Surrogate-model predictions:

formula  symmetry  functional  Δn (long-wavelength limit)
Rb3LiFe5Br8Cl18  R3  ML-r2SCAN+U+rVV10 shifted to the HSE06 gap  0.207
triclinic PbBiHgYBr7  P1  ML-r2SCAN+rVV10 shifted to the HSE06 gap  0.101
monoclinic barium yttrium protactinium oxide Ba2YPaO6  C2/m  ML-r2SCAN shifted to the HSE06 gap  0.0121
tetragonal yttrium magnesium arsenide YMg3As3  I4/mmm  ML-r2SCAN shifted to the HSE06 gap  0.110
triclinic Be2Sr8Rb4Po4GeP5  P-1  ML-r2SCAN+rVV10 shifted to the HSE06 gap  0.187
triclinic MnCo2H2PtO6  P-1  ML-r2SCAN shifted to the HSE06 gap  0.150
monoclinic Si5H8O7P2S2  C2  ML-r2SCAN+rVV10 shifted to the HSE06 gap  0.068
monoclinic yttrium cesium oxide YCsO4  C2/m  ML-r2SCAN+rVV10 shifted to the HSE06 gap  0.130
monoclinic potassium thallium cadmium fluoride K2Tl2CdF6  C2/m  ML-r2SCAN+rVV10 shifted to the HSE06 gap  0.037
tetragonal rubidium platinum hydride Rb2PtH4  P42/mnm  ML-r2SCAN shifted to the HSE06 gap  0.0079
trigonal cesium sodium tin bromide CsNaSnBr6  P312  ML-r2SCAN+rVV10 shifted to the HSE06 gap  0.0049
triclinic C15H9I2O  P-1  ML-r2SCAN+rVV10 shifted to the HSE06 gap  0.96
C6H12CaO14P2  P-1  ML-r2SCAN+rVV10 shifted to the HSE06 gap  0.216
orthorhombic ZnKOF3  Pnma  ML-r2SCAN+U shifted to the HSE06 gap  0.050
monoclinic rubidium potassium indium oxide RbK2InO3  C2/m  ML-r2SCAN shifted to the HSE06 gap  0.067
monoclinic rubidium chromium molybdenum oxide Rb4CrMoO8  Pm  ML-r2SCAN+rVV10 shifted to the HSE06 gap  0.0134
orthorhombic strontium scandium telluride SrSc2Te4  Pnma  ML-r2SCAN+rVV10 shifted to the HSE06 gap  0.110
orthorhombic strontium copper oxide Sr3Cu2O5  Pmmm  ML-r2SCAN+U shifted to the HSE06 gap  0.62
triclinic silver magnesium tin selenide Ag2MgSnSe4  P-1  ML-r2SCAN+rVV10 shifted to the HSE06 gap  0.080
orthorhombic ordered Mg0.6Cd0.4Se0.2S0.8  Cmc21  ML-r2SCAN+rVV10 shifted to the HSE06 gap  0.0150
rhombohedral lead magnesium chloride Pb3MgCl8  R-3m  ML-r2SCAN shifted to the HSE06 gap + SOC  0.099
triclinic C32H36I2Pb4O4Ru  P-1  ML-r2SCAN+rVV10 shifted to the HSE06 gap  0.090
monoclinic (C6H8N4)Cl2  C2/m  ML-r2SCAN+rVV10 shifted to the HSE06 gap  0.40
perovskite ScEuO3  -  ML-r2SCAN shifted to the HSE06 gap  0.054
triclinic C7H5CuN5O3  P-1  ML-r2SCAN+rVV10 shifted to the HSE06 gap  0.38
monoclinic strontium zirconium thorium phosphide Sr2ZrThP4  P2/m  ML-r2SCAN+rVV10 shifted to the HSE06 gap  0.39
monoclinic CsOS3  P21/c  ML-r2SCAN+rVV10 shifted to the HSE06 gap  0.254
rhombohedral lithium indium iodide Li3InI6  R3  ML-r2SCAN shifted to the HSE06 gap  0.0114
orthorhombic Pb2OBrF  Cmme  ML-r2SCAN shifted to the HSE06 gap  0.059
orthorhombic cesium platinum selenide Cs2PtSe2  Immm  ML-r2SCAN+rVV10 shifted to the HSE06 gap  0.59
rhombohedral ThH2Cl2  R-3m  ML-r2SCAN+rVV10 shifted to the HSE06 gap  0.144
K2Na4BiSb  P4/mbm  ML-r2SCAN+rVV10 shifted to the HSE06 gap  0.047